Machine-learning estimates, not calculations

Q: What does surrogate r2SCAN+rVV10 give for the MgMoN2(10-10) (P6_3/mmc)/InVO4(011) (Cmcm) interface?
A: The work of separation is 1.59 J m⁻².

Task: estimate the surrogate r2SCAN+rVV10 result for the HoTl(110) (Pm-3m)/MgTe(11-20) (P6_3mc) interface (remark: this method failed a lab check: work of separation).
Answer: work of separation 0.85 J m⁻²

Q: What does surrogate r2SCAN+rVV10 give for P4/mbm RbAlF4(001) on Cmmm CdUO4(010)?
A: The work of separation is 0.2 J m⁻².

Task: estimate the surrogate r2SCAN+rVV10 result for the Tm(10-10) (P6_3/mmc)/WN(0001) (P-6m2) interface.
Answer: work of separation 5.28 J m⁻²